# Values estimated by a neural network

Crystal  Functional  Remark  Result
P3121 GeO2(10-10) on Pnma BiCuS2(001)  ML-r2SCAN+rVV10 with HSE06 band edges  -  VBO (GeO2 relative to BiCuS2) -2.87 eV
MnO2(101)/NdOCl(001)  ML-r2SCAN+rVV10 with HSE06 band edges  4f levels left out  VBO (MnO2 relative to NdOCl) 0.21 eV